Machine-learning estimates for possibly hypothetical materials (not simulated directly):

Formula, Method, Remark, Result
"a-S-As (16 at.% As, balance S)", ML-r2SCAN+D3, a learned potential made the glass, predicted band gap Eg excluding band-tail states 2.29 eV
"GaAs–SiGe (75% Ge) heterointerface, pseudomorphic on GaAs(001)", ML-HSE06 + spin-orbit coupling, this method failed a lab check, VBM of GaAs relative to Si0.25Ge0.75 -0.37 eV
"a-AlLaON (24.2 at.% Al, 23.3 at.% La, 15.2 at.% O and 37.3 at.% N)", ML-r2SCAN with HSE06's shift, a learned potential made the glass; this method failed a lab check, predicted Tauc bandgap Eg 3.14 eV
Si0.71875Ge0.28125/Ge on Si(001), ML-HSE06 + spin-orbit coupling, this method failed a lab check, VBM of Si0.71875Ge0.28125 relative to Ge -0.77 eV